Predictions of a model fitted to DFT for real and hypothetical materials:

W₂N (I4₁/amd, tetragonal) by ML-r2SCAN meta-GGA -> imaginary part of the interband dielectric function at 1.25 eV 27
InZrPd (P4/nmm, tetragonal) by ML-r2SCAN meta-GGA -> imaginary part of the interband dielectric function at 1.25 eV 31
La₄Pt₃ (I-43d, cubic) by ML-r²SCAN+rVV10 -> imaginary part of the interband dielectric function at 1.25 eV 35
SrCu₂PtSn (I4mm, tetragonal) by ML-r2SCAN meta-GGA -> imaginary part of the interband dielectric function at 1.25 eV 20
Hf₄GaC₂Se (P-6m2, hexagonal) by ML-r2SCAN meta-GGA -> imaginary part of the interband dielectric function at 1.25 eV 27
AgZr₂GeTe₄ (P2/m, monoclinic) by ML-r²SCAN+rVV10 -> imaginary part of the interband dielectric function at 1.25 eV 16
MgZn₄ (I4/m, tetragonal) by ML-r2SCAN meta-GGA -> imaginary part of the interband dielectric function at 1.25 eV 39
Pd₄Au₄Cd (I4/mmm, tetragonal) by ML-r2SCAN meta-GGA -> imaginary part of the interband dielectric function at 1.25 eV 23
Zr₅Al₂ (C2/c, monoclinic) by ML-r2SCAN meta-GGA -> imaginary part of the interband dielectric function at 1.25 eV 34
Sc₄Ni₂Ga₅ (P2/m, monoclinic) by ML-r2SCAN meta-GGA -> imaginary part of the interband dielectric function at 1.25 eV 28
FeRh₅Ge₂ (I4/mmm, tetragonal) by ML-r2SCAN meta-GGA -> imaginary part of the interband dielectric function at 1.25 eV 46
Sc10ZnGaFe12 (C2/m) by ML-r²SCAN+rVV10 -> imaginary part of the interband dielectric function at 1.25 eV 29
LaHf₇Al₁₆CoRh₇ (Pm, monoclinic) by ML-r2SCAN meta-GGA -> imaginary part of the interband dielectric function at 1.25 eV 28
LaCoCuSi₂ (I-4m2, tetragonal) by ML-r2SCAN meta-GGA -> imaginary part of the interband dielectric function at 1.25 eV 19
Li₃Pt₃As₂ (I2₁3, cubic) by ML-r2SCAN meta-GGA -> imaginary part of the interband dielectric function at 1.25 eV 27
Ca₅Pd₅In₂ (C2/m, monoclinic) by ML-r2SCAN meta-GGA -> imaginary part of the interband dielectric function at 1.25 eV 21
La₆Ir₂TeS₃ (C2/m, monoclinic) by ML-r²SCAN+rVV10 -> imaginary part of the interband dielectric function at 1.25 eV 8
Y₇Sc (Fm-3m, cubic) by ML-r2SCAN meta-GGA -> imaginary part of the interband dielectric function at 1.25 eV 26
Li₂ZnSn (P6₃/mmc, hexagonal) by ML-r2SCAN meta-GGA -> imaginary part of the interband dielectric function at 1.25 eV 3.4
SrNiZn₂Ga (P4/mmm, tetragonal) by ML-r2SCAN meta-GGA -> imaginary part of the interband dielectric function at 1.25 eV 12
IrMg₃ (Pmmn, orthorhombic) by ML-r2SCAN meta-GGA -> imaginary part of the interband dielectric function at 1.25 eV 26
Nb₅VH₄S₃ (P4/mmm, tetragonal) by ML-r²SCAN+rVV10 -> imaginary part of the interband dielectric function at 1.25 eV 30
Ca5Al2N2 (C2/m) by ML-r²SCAN+rVV10 -> imaginary part of the interband dielectric function at 1.25 eV 9
DyTiGa₁₃Sn₃ (P-42m, tetragonal) by ML-r2SCAN meta-GGA -> imaginary part of the interband dielectric function at 1.25 eV 72
WMoRh6 (P-6m2) by ML-r2SCAN meta-GGA -> imaginary part of the interband dielectric function at 1.25 eV 40
Au3Ge4 (R-3m) by ML-r2SCAN meta-GGA -> imaginary part of the interband dielectric function at 1.25 eV 48
Y2AuB2 (Cmmm) by ML-r2SCAN meta-GGA -> imaginary part of the interband dielectric function at 1.25 eV 12
Ba4BPSe2 (P2/m) by ML-r2SCAN meta-GGA -> imaginary part of the interband dielectric function at 1.25 eV 3.4
Na₂CaAu₂ (P4₂/mnm, tetragonal) by ML-r2SCAN meta-GGA -> imaginary part of the interband dielectric function at 1.25 eV 26
Ca6Ta5InSi2B6 (Cmmm) by ML-r2SCAN meta-GGA -> imaginary part of the interband dielectric function at 1.25 eV 18
Rh₆PdAl (P4/mmm, tetragonal) by ML-r2SCAN meta-GGA -> imaginary part of the interband dielectric function at 1.25 eV 58
MgFePtAu (Cccm, orthorhombic) by ML-r2SCAN meta-GGA -> imaginary part of the interband dielectric function at 1.25 eV 31